# Output of a DFT surrogate for real and hypothetical materials

amorphous Te<sub>39</sub>Nb<sub>25</sub>Sb<sub>23</sub>Zr<sub>13</sub> / ML-r²SCAN with HSE06's shift (remark: a learned potential made the glass; this method failed a lab check) / estimated optical gap E<sub>opt</sub> from Tauc extrapolation 1.50 eV
LaK<sub>3</sub>Sb<sub>2</sub>O<sub>6</sub> (P-3m1, No. 164) / ML-r²SCAN+rVV10 / isotopically pure average lattice thermal conductivity at room temperature (r2SCAN, BTE) 1.77 W/m-K
MoCaO<sub>4</sub> (I4<sub>1</sub>/a, No. 88), (112) facet, from the bulk band edges / ML-HSE06 / ionization potential (IP) 8.60 eV
PtPb4 on InAlP2(110) / ML-r²SCAN / energy per unit interface area 0.68 J/m2